amorphous Al44Si39Zr9Hf8 oxynitride with 35% N | ML-r2SCAN+rVV10 (remark: a learned potential made the glass) | Young modulus: 157 GPa
amorphous Si67Mg15Zn12Zr6 oxide | ML-r2SCAN+rVV10 (remark: a learned potential made the glass) | Young modulus: 75 GPa
non-crystalline Ga0.62Zr0.38O1.69 | ML-r2SCAN+rVV10 (remark: a learned potential made the glass) | Young modulus: 122 GPa
non-crystalline As12Te81Zn7 | ML-r2SCAN+rVV10 (remark: a learned potential made the glass) | Young modulus: 20 GPa